Wherever a method is named below, the value is a machine-learned estimate of what it would give, not a calculation or measurement. Some random noise has been added.

The ML-r2SCAN data give the relaxed separation energy per unit area for Au(111) in contact with Ti-ended Ti2SC(0001) (211 MAX structure) across an interface containing O at 14.5 atoms per nm² (remark: not checked against measurements) as 0.0 J/m2.
The table lists the ML-r2SCAN+rVV10 relaxed work of separation for Ta(110) on baddeleyite-type HfO2(-111) with Mg at an areal density of 9.2 nm^-2 where the two meet (remark: this method failed a lab check: a work of adhesion's change between two substrates) as 1.6 J/m2.
In this work, the relaxed work of separation (cost per unit area of detaching the film, with the impurity on the more favourable face) for Os(0001) in contact with fluorite-type CaF2(111) across an interface containing 7.9e14 Cl atoms per square centimetre (remark: this method failed a lab check: a work of adhesion's change between two substrates) at the ML-r2SCAN+rVV10 level is 0.62 J/m2.
The ML-r2SCAN value of the work of separation (relaxed, with the impurity staying on whichever surface gives the lower energy) for Au(001) on rock salt-type NaCl(001) with a sheet density of 7.7e14 P atoms per cm² between them (remark: not checked against measurements) is 0.0 J/m2.
For the interfacial work of separation (both surfaces relaxed, impurity retained by the one that binds it more strongly) of the Sn(100)/zircon-type ZrSiO4(101) junction incorporating F at 12.5 atoms per nm² (remark: this method failed a lab check: a work of adhesion's change between two substrates), ML-r2SCAN+rVV10 yields 1.4 J/m2.
For reference, the ML-r2SCAN+rVV10 relaxed work of separation (cost per unit area of detaching the film, with the impurity on the more favourable face) for an overlayer of Ag(001) on Ti2N(101) (anti-rutile structure) with 2.3e14 atoms/cm² of F at the buried interface (remark: this method has passed no lab check, and failed one on pairs that react) is 1.5 J/m².
With exchange and correlation described by ML-r2SCAN, the film-substrate work of separation (including relaxation, with the impurity remaining on the surface where it is more stable) for W(110) in contact with anti-CdI2-type Nb2C(0001) across an interface containing O at an areal density of 10.6 nm^-2 (remark: not checked against measurements) is 1.79 J/m².
In the case of Cu(111) bonded to Si-ended La2SiO5(010) (X1 oxyorthosilicate structure) with H at a dose of 7.3e14 cm^-2 in between (remark: this method failed a lab check: a work of adhesion's change between two substrates), the work of separation after relaxation from ML-r2SCAN+rVV10 is about 0.7 J/m2.
When an interface holding a sheet density of 5.4e14 B atoms per cm² between Al(111) and Ti-ended aluminium diboride-type TiB2(0001) (remark: not checked against measurements) is treated with ML-r2SCAN, the relaxed interfacial work of separation is 3.2 J/m2.
We consider the In(101)/Mo-ended Mo2B(001) (CuAl2 structure) interface with B at 8.7 atoms per nm² (remark: this method has passed no lab check, and failed one on pairs that react), for which the ML-r2SCAN+rVV10 work of adhesion (energy per area to part the interface into relaxed surfaces, leaving the impurity where the energy is lower) is about 1.5 J/m².
We consider the Mo(110)/NaCl(110) (rock salt structure) interface after the addition of 3.0 atoms of B per square nanometre (remark: this method failed a lab check: a work of adhesion's change between two substrates), for which the ML-r2SCAN+rVV10 film-substrate work of separation (including relaxation, with the impurity remaining on the surface where it is more stable) is 0.5 J/m2.
The ML-r2SCAN+rVV10 work of separation after relaxation for the Ta(110)/HfO2(101) (tetragonal zirconia structure) interface after the addition of a sheet density of 3.0e14 N atoms per cm² (remark: this method failed a lab check: a work of adhesion's change between two substrates) is about 2.2 J/m².
